ML-r2SCAN+rVV10 with HSE06 band edges gives a tantalum nitride (10-10) (P-62m)/cubic potassium chloride (100) Schottky contact (remark: this method failed a lab check) a hole barrier of 5.46 eV.
ML-r2SCAN+rVV10 with HSE06 band edges predicts that Pm-3n Mo3Ge(100) on R3m Sb2TeSe2(0001) (remark: this method failed a lab check) has a hole barrier of 0.51 eV.
ML-r2SCAN+rVV10 with HSE06 band edges predicts that a hexagonal aluminum diboride (10-11)/monoclinic germanium disulfide (001) Schottky contact (remark: this method failed a lab check) has a hole barrier of 2.38 eV.
ML-r2SCAN+rVV10 with HSE06 band edges gives a cubic iridium(110)/cubic lithium antimonide (100) Schottky contact, lattice match 2 (remark: this method failed a lab check) a hole barrier of 0.44 eV.
ML-r2SCAN+rVV10 with HSE06 band edges gives a cubic titanium nitride (100)/tetragonal lithium cyanamide (213) Schottky contact (remark: this method failed a lab check) a hole barrier of 3.39 eV.
ML-r2SCAN+rVV10 with HSE06 band edges predicts that a trigonal Ti6O(0001)/rhombohedral indium monoselenide (0001) Schottky contact (remark: this method failed a lab check) has a hole barrier of 0.53 eV.
ML-r2SCAN+rVV10 with HSE06 band edges gives a hexagonal thulium(0001)/cubic zinc gallate (110) Schottky contact (remark: this method failed a lab check; 4f levels left out) a hole barrier of 4.03 eV.
ML-r2SCAN+rVV10 with HSE06 band edges gives a tetragonal Ta2Se(001)/orthorhombic strontium pyroniobate (010) Schottky contact (remark: this method failed a lab check) a hole barrier of 3.54 eV.
ML-r2SCAN+rVV10 with HSE06 band edges gives a rhombohedral PtTe(0001)/rhombohedral ZnPdF6(0001) Schottky contact (remark: this method failed a lab check) a hole barrier of 3.41 eV.
ML-r2SCAN+rVV10 with HSE06 band edges predicts that a L10 platinum manganese (001)/cubic zirconia(111) Schottky contact (remark: this method failed a lab check) has a hole barrier of 3.75 eV.
ML-r2SCAN+rVV10 with HSE06 band edges gives Fm-3m ZrC(100) on Fm-3m NaCl(110), fit 3 (remark: this method failed a lab check) a hole barrier of 4.14 eV.
ML-r2SCAN+rVV10 with HSE06 band edges predicts that a hexagonal chromium aluminum carbide (0001)/hexagonal molybdenum disulfide (0001) Schottky contact (remark: this method failed a lab check) has a hole barrier of 0.77 eV.